Sr₅Te₄S in Immm / ML-r2SCAN+rVV10 / widest phonon gap 1 cm-1
Cs₂P₂S₆ in Immm / ML-r2SCAN+rVV10 / widest phonon gap 104 cm-1
Ra₃Al₂N₄ in C2/c / ML-DFT-r2SCAN / widest phonon gap 11 cm-1
Ag₂MnSnSe₂S₂ in Ccc2 / ML-DFT-r2SCAN / widest phonon gap 38 cm-1
K₃CaTh₃Te₁₁ in P312 / ML-r2SCAN+rVV10 / widest phonon gap 15 cm-1
LaGaTeO₆ in P3̄1c / ML-DFT-r2SCAN / widest phonon gap 41 cm-1
Zr₉Ti₇V₇SnO₄₈ in P2/c / ML-r2SCAN+U / widest phonon gap 14 cm-1
Fr₃Fe₂F₉ in P6₃/mmc / ML-r2SCAN+U / widest phonon gap 61 cm-1
CuCrTiS₄ in Ima2 / ML-DFT-r2SCAN / widest phonon gap 2 cm-1
K₂Li₂GeS₄ in P2/c / ML-DFT-r2SCAN / widest phonon gap 39 cm-1
TaFeRuGa in F4̄3m / ML-DFT-r2SCAN / widest phonon gap 1 cm-1
Ca₄ScO₆ in R3̄c / ML-DFT-r2SCAN / widest phonon gap 28 cm-1
YHo₃Se₆ in P2₁/m / ML-DFT-r2SCAN / widest phonon gap 1 cm-1
Na₂PuBr₄ in Pbam / ML-r2SCAN+U / widest phonon gap 2 cm-1
Sr₃Al₂MoO₉ in P3̄m1 / ML-DFT-r2SCAN / widest phonon gap 48 cm-1
Na₄B₅C₅ in P2/m / ML-DFT-r2SCAN / widest phonon gap 100 cm-1
Ni₃W₇ in Im3̄m / ML-DFT-r2SCAN / widest phonon gap 8 cm-1
Sr11Zn6Ag3Pt6 in Ama2 / ML-DFT-r2SCAN / widest phonon gap 4 cm-1
AgAlW₂O₈ in C2/c / ML-DFT-r2SCAN / widest phonon gap 93 cm-1
Ni4Al5O in P-4m2 / ML-DFT-r2SCAN / widest phonon gap 39 cm-1
Li₂Cs₂Se₃S in Pm / ML-DFT-r2SCAN / widest phonon gap 121 cm-1
Nb4GaNiSb2Ir4 in I-42d / ML-DFT-r2SCAN / widest phonon gap 0 cm-1
CoV₂(P₂O₇)₂ in P1̄ / ML-r2SCAN+U / widest phonon gap 169 cm-1
Hf₂GaN in R3̄m / ML-DFT-r2SCAN / widest phonon gap 220 cm-1
TiGeSO6 in P-31c / ML-r2SCAN+U / widest phonon gap 55 cm-1
Gd₂Y₄Fe₆Rh₃Au₃ in P6₃/mmc / ML-DFT-r2SCAN / widest phonon gap 5 cm-1
LaSr₃ in Pm3̄m / ML-DFT-r2SCAN / widest phonon gap 7 cm-1
Ba₅SiS₄ in I4/m / ML-DFT-r2SCAN / widest phonon gap 21 cm-1
YAsSe4 in P-1 / ML-r2SCAN+rVV10 / widest phonon gap 30 cm-1
Cu₂MnRh in Fm3̄m / ML-DFT-r2SCAN / widest phonon gap 1 cm-1
Mg₃Pt₂Ga in Fd3̄m / ML-DFT-r2SCAN / widest phonon gap 17 cm-1
Y3Al5O12 in Ia-3d / ML-DFT-r2SCAN / widest phonon gap 33 cm-1